Li2Zn3S4 [P-42m] by ML-r2SCAN => predicted band gap 3.0 eV
ZrO2 with a crystalline Hf3AlN4 overlayer, interfacial oxygen 4.5 nm⁻² by ML-r2SCAN (remark: a learned potential made the glass; this method failed a lab check) => effective work function (EWF) 3.7 eV
bilayer PdTeSe by ML-r²SCAN+rVV10 (remark: this method failed a lab check) => W_sep 0.60 J/m^2
RbNaIn2Te4 [P4/mcc] by ML-r²SCAN+rVV10 => G-modulus 13 GPa